Q: What does ML-DFT (r2SCAN) give for ordered Hf$_{0.5}$Zr$_{1.5}$Ru (P4/mmm)?
A: The imaginary part of the interband dielectric function at 0.75 eV is 48.

Task: estimate the ML-DFT (r2SCAN) result for Sc$_6$Al$_9$Si$_3$Ir$_{14}$Pt$_2$ (P$\bar{6}$m2).
Answer: imaginary part of the interband dielectric function at 0.75 eV 36